Properties predicted by machine learning for known or invented materials (not calculations).

Task: estimate the ML-r2SCAN+rVV10 result for Ca<sub>4</sub>Te<sub>3</sub>O in P4/mmm.
Answer: predicted least direct gap 1.83 eV